Machine-learning estimates, not calculations

[ML-predicted r2SCAN+rVV10] Cmcm YGe3(001) on I4/mmm Rb2HgO2(001) (remark: this method failed a lab check: work of separation): work of separation = 0.3 J/m²
[ML-predicted r2SCAN+rVV10] P6/mmm TiB2(10-12) on Im-3m Nb(110): work of separation = 5.1 J/m²
[ML-predicted r2SCAN+rVV10] K(110) on WSi-ended W5Si3(110) (W5Si3 structure) (remark: this method has passed no lab check, and failed one on pairs that react): work of separation = 1.1 J/m²
[ML-predicted r2SCAN+rVV10] RuAl (100)/SrHCl (001) interface (remark: this method failed a lab check: work of separation): work of separation = 1.1 J/m²
[ML-predicted r2SCAN+rVV10] SiC (100) (F4̄3m)/Hg₃S₂Cl₂ (100) interface: work of separation = 2.5 J/m²
[ML-predicted r2SCAN+rVV10] TmIn₃ (110)/AgAlTe₂ (101) interface (remark: this method failed a lab check: work of separation): work of separation = 1.2 J/m²
[ML-predicted r2SCAN+rVV10] TiAl(101) on CaWO4(001) (scheelite structure) (remark: this method failed a lab check: a work of adhesion's change between two substrates): work of separation = 1.4 J/m²
[ML-predicted r2SCAN+rVV10] Pm-3m UO3(100) on I-42d AgAlS2(101): work of separation = 1 J/m²